Machine-learning estimates, not calculations

surrogate r2SCAN+rVV10 gives P21/m TiS3(001) on P21/c Ba3P14(010) a work of separation of 0.2 J/m^2.
surrogate r2SCAN+rVV10 gives tetragonal FePt(100) on top of delafossite PtCoO2(0001) a work of separation of 5.2 J/m^2.
surrogate r2SCAN+rVV10 gives NiAl(110) on ZrO2(001) (baddeleyite structure) (remark: this method failed a lab check: a work of adhesion's change between two substrates) a work of separation of 1.3 J/m^2.
surrogate r2SCAN+rVV10 predicts that orthorhombic GeS(100) on top of trigonal CaMg2N2(0001) has a work of separation of 0.6 J/m^2.
surrogate r2SCAN+rVV10 predicts that Zn(0001)/TiAl-terminated antiperovskite-type Ti3AlN(001) (remark: this method has passed no lab check, and failed one on pairs that react) has a work of separation of 2.1 J/m^2.
surrogate r2SCAN+rVV10 predicts that Pm-3m Sc3InN(110) on P4/mbm Ta3B2(110) has a work of separation of 3.2 J/m^2.
surrogate r2SCAN+rVV10 gives cubic NaBr(110) on top of tetragonal LaOCl(001) a work of separation of 0.3 J/m^2.
surrogate r2SCAN+rVV10 gives hexagonal PtSn(10-10) on top of hexagonal Ta2GaC(0001) a work of separation of 3.3 J/m^2.
surrogate r2SCAN+rVV10 predicts that I-42d CaGeN2(110) on R-3m KNdTe2(0001) has a work of separation of 0.4 J/m^2.
surrogate r2SCAN+rVV10 gives 1:2 ordered perovskite Ba3MgNb2O9(0001) on top of cubic TlBr(110) a work of separation of 0.9 J/m^2.
surrogate r2SCAN+rVV10 gives antiperovskite Ti3InN(110) on top of tetragonal CuGaTe2(110) (remark: this method failed a lab check: work of separation) a work of separation of 2.7 J/m^2.
surrogate r2SCAN+rVV10 gives antifluorite Na2Te(111) on top of trigonal SnSe2(0001) a work of separation of 0.3 J/m^2.